Machine-learning estimates, not calculations

face-centered cubic Pt (111) deposited on orthorhombic Cu2GeTe3 (010) by ML-estimated r²SCAN+rVV10 -> separation work 2 J m⁻²
B2 TmTl (111) deposited on rutile-type RuO2 (110) by ML-estimated r²SCAN+rVV10 -> separation work 4.2 J m⁻²
monoclinic As2Se3 (010) deposited on cubic LuNiSb (110) by ML-estimated r²SCAN+rVV10 -> separation work 1.3 J m⁻²
cubic BeSe (100) deposited on cubic Ge (100) by ML-estimated r²SCAN+rVV10 -> separation work 0.8 J m⁻²
cubic Laves phase ScNi2 (110) deposited on body-centered cubic V (110) by ML-estimated r²SCAN+rVV10 -> separation work 4.7 J m⁻²
Fm-3m Pt(100) on P-3m1 Co2AlSi2(11-20) by ML-estimated r²SCAN+rVV10 -> separation work 4.6 J m⁻²
cubic GaSb (100) deposited on chalcopyrite MgGeAs2 (001) by ML-estimated r²SCAN+rVV10 -> separation work 2.5 J m⁻²
body-centered cubic K (110) deposited on tetragonal CuAu (110) by ML-estimated r²SCAN+rVV10 -> separation work 1.2 J m⁻²
perovskite Ti3AlN (111) deposited on rhombohedral B6P (0001) by ML-estimated r²SCAN+rVV10 (remark: this method failed a lab check: work of separation) -> separation work 4.8 J m⁻²
interface between Re (0001) and Y2SiO5 (−111) by ML-estimated r²SCAN+rVV10 (remark: this method failed a lab check: a work of adhesion's change between two substrates) -> ideal work of separation (W_sep) 1.2 J m⁻²
half-Heusler TmNiSb (110) deposited on tetragonal BaSrTi2O6 (100) [perovskite (110)] by ML-estimated r²SCAN+rVV10 -> separation work 1.7 J m⁻²
monoclinic TaSb2 (10-1) deposited on cubic YIr2 (100) by ML-estimated r²SCAN+rVV10 -> separation work 2.3 J m⁻²